Surrogate-model predictions

compound & space group & case & theory & rate-limiting migration barrier [eV] \\
\hline
ZnS & F-43m & +2 state of W atom at an interstitial site, zinc-blende & ML-estimated r2SCAN & 1.17 \\